Estimates, from a fitted model

# ML-estimated room-temperature thermal conductivity [W/(m K)]; ML-estimated volume modulus [gigapascals]; ML-estimated atomic volume [Å³]; ML-estimated ΔH_f [eV/atom]
GeB2O5 | 9.3 80 10.75 -2.42
Br3F6SbTe | 0.81 12.5 23.0 -1.61
CuH6I2O3 (P-1) | 1.36 16.8 14.56 -0.78
CaLiSb | 2.97 38.6 24.5 -1.03
NiEr6Te2 | 2.67 61 25.9 -0.84
Na8Zr3Te3PtO20 | 2.18 107 12.09 -2.18
Dy2GeO5 | 3.31 102 13.87 -3.26
PbK8O6 | 1.76 39.7 19.66 -1.43
FeICl0.92F0.08 | 1.23 21.1 27.6 -0.80
Ag5Al3Li3RbTe9 | 0.448 28.4 28.4 -0.62
H5O6NCl2 | 1.19 13.8 11.75 -0.37
Ba0.41Sr0.59SnO3 | 3.69 166 13.45 -2.59
WCdS4 | 2.04 27.8 23.5 -0.54
GaTbS3 | 1.44 68 21.7 -1.65
AgRb3O4 | 1.41 30.9 20.3 -1.00
Mg6As6Cr | 2.14 57 21.5 -0.59